Surrogate-model predictions

| crystal | case | method | binding energy (energy cost of separating the pair) for neutral defects [eV] |
|---|---|---|---|
| c-boron nitride | (Sb_B–Na_i) defect complex | surrogate HSE | 1.75 |